| Formula | Theory | Remark | Conduction band offset (Cd0.6875Mg0.3125Se relative to Hg0.5625Zn0.375Mg0.0625S0.625Se0.125Te0.25) [eV] |
|---|---|---|---|
| Hg0.5625Zn0.375Mg0.0625S0.625Se0.125Te0.25/CdxMg1−xSe (x = 0.6875) heterostructure (substrate: InP(001)) | ML-HSE06 + SOC | this method failed a lab check | 0.59 |